Learned estimates of DFT results for possibly hypothetical materials (not first-principles results).

HfK4S4 (space group I-42m, No. 121) was studied in ML-DFT (r2SCAN), where its size of hydrostatic d equals 0.48 pC/N.

Within ML-DFT (r2SCAN), RuCoZr2 (space group P4/mmm, No. 123) is found to have a hydrostatic bulk modulus of 161 GPa.

ZnBeO2 (space group Pna21) was studied in ML-DFT (r2SCAN), where its birefringence equals 0.029.

Within ML-DFT (r2SCAN), Ni3Ca2Si5 (space group P2_1/m, No. 11) is found to have a mean sound speed of 4.35 km/s.